monoclinic Ba1 Mo3 O10 (P21/c), Ru substitutional on Mo (Ru_{Mo})
functional: ML-HSE06
remark: further charges may be stable
(+/0) defect level below the bottom of the conduction band: 2.27 eV

orthorhombic Na1 P1 (P212121), Zr substitutional on P (Zr_{P})
functional: ML-DD-RSH-CAM
remark: further charges may be stable
(+/0) defect level below the bottom of the conduction band: 0.93 eV

hexagonal As1 Ga1 (P63mc), Ga antisite on the As site (Ga_{As})
functional: ML-HSE06
remark: further charges may be stable
(+/0) defect level below the bottom of the conduction band: 1.27 eV

Mg8B5N10Br (Imma), B on N's site
functional: ML-HSE06
remark: further charges may be stable
(+/0) defect level below the bottom of the conduction band: 2.23 eV

rhombohedral B2 Bi1 O6 Sc1 (R-3), N substitutional on O (N_{O})
functional: ML-r²SCAN with HSE06 band edges
remark: further charges may be stable
(+/0) defect level below the bottom of the conduction band: 4.49 eV

cubic Hf1 O7 V2 (Pa-3), Ta substitutional on O (Ta_{O})
functional: ML-r²SCAN with HSE06 band edges
remark: further charges may be stable
(+/0) defect level below the bottom of the conduction band: 0.57 eV

rock-salt MgO, In substitutional on Mg (In_{Mg})
functional: ML-r²SCAN with HSE06 band edges
remark: further charges may be stable
(+/0) defect level below the bottom of the conduction band: 0.89 eV

γ-Mg2GeO4, N substitutional on O (N_{O})
functional: ML-HSE06
remark: further charges may be stable
(+/0) defect level below the bottom of the conduction band: 3.59 eV

monoclinic Cu2 Ge1 Hg1 O1 S3 (Cm), As substitutional on Ge (As_{Ge})
functional: ML-r²SCAN with HSE06 band edges
remark: further charges may be stable
(+/0) defect level below the bottom of the conduction band: 0.02 eV

tetragonal Se4 Sn1 Zn2 (I-4), missing Se atom (V_{Se})
functional: ML-HSE06
remark: further charges may be stable
(+/0) defect level below the bottom of the conduction band: 1.35 eV

monoclinic Be2 Mg1 Te4 Zn1 (P21), Ni substitutional on Zn (Ni_{Zn})
functional: ML-r²SCAN+rVV10 with HSE06 band edges
remark: further charges may be stable
(+/0) defect level below the bottom of the conduction band: 2.85 eV

MgZn3O4 (Pmn21), interstitial H
functional: ML-r²SCAN with HSE06 band edges
remark: further charges may be stable
(+/0) defect level below the bottom of the conduction band: 0.03 eV

Zn2GeSiP4 (I-4), Al on Zn's site
functional: ML-r²SCAN with HSE06 band edges
remark: further charges may be stable
(+/0) defect level below the bottom of the conduction band: 0.04 eV

orthorhombic Mn3 Rb2 Te4 (Ibam), interstitial H (H_{i})
functional: ML-HSE06
remark: further charges may be stable
(+/0) defect level below the bottom of the conduction band: 1.70 eV

cubic Ba1 O3 Zr1 (Pm-3m), Cl substitutional on O (Cl_{O})
functional: ML-HSE06
remark: further charges may be stable
(+/0) defect level below the bottom of the conduction band: 0.00 eV

cubic Ca3 Cd1 O4 (P-43m), La substitutional on Ca (La_{Ca})
functional: ML-HSE06
remark: further charges may be stable
(+/0) defect level below the bottom of the conduction band: 0.10 eV

monoclinic Ca5 Mg1 Te6 (C2/m), F substitutional on Te (F_{Te})
functional: ML-r²SCAN+rVV10 with HSE06 band edges
remark: further charges may be stable
(+/0) defect level below the bottom of the conduction band: 0.14 eV

cubic ordered In0.75Al0.25As (P-43m), As antisite on the In site (As_{In})
functional: ML-r²SCAN with HSE06 band edges
remark: further charges may be stable
(+/0) defect level below the bottom of the conduction band: 0.25 eV

Ca2Hf7O16 (R-3), Al on Hf's site
functional: ML-HSE06
remark: further charges may be stable
(+/0) defect level below the bottom of the conduction band: 5.19 eV

cubic Cd1 Mn3 S4 (P-43m), S antisite on the Cd site (S_{Cd})
functional: ML-HSE06
remark: further charges may be stable
(+/0) defect level below the bottom of the conduction band: 2.33 eV

triclinic O7 V2 Zn2 (P-1), Zn antisite on the vanadium site (Zn_{V})
functional: ML-HSE06
remark: further charges may be stable
(+/0) defect level below the bottom of the conduction band: 2.76 eV

orthorhombic Cd1 Cl3 Cs1 (Pnma), In substitutional on Cd (In_{Cd})
functional: ML-HSE06
remark: further charges may be stable
(+/0) defect level below the bottom of the conduction band: 1.44 eV

hexagonal O1 Zn1 (P63mc), Tb substitutional on Zn (Tb_{Zn})
functional: ML-HSE06
remark: further charges may be stable; 4f levels left out
(+/0) defect level below the bottom of the conduction band: 0.03 eV

monoclinic Am1 Ge1 K1 S4 (P21), Cl substitutional on S (Cl_{S})
functional: ML-r²SCAN+rVV10 with HSE06 band edges
remark: further charges may be stable
(+/0) defect level below the bottom of the conduction band: 0.71 eV